1. Ni3Si/Ga2AsSb(110) interface: ML-r2SCAN with HSE06 band edges (remark: this method failed a lab check) φBn 0.07 eV
2. NiSi2 on AlGaN2(0001): ML-r2SCAN with HSE06 band edges (remark: this method failed a lab check) φBn 1.35 eV
3. VCoSi/GaN(0001) interface: ML-r2SCAN with HSE06 band edges (remark: this method failed a lab check) φBn 0.58 eV
4. V3Pt/AlP(001) interface: ML-r2SCAN with HSE06 band edges (remark: this method failed a lab check) φBn 0.70 eV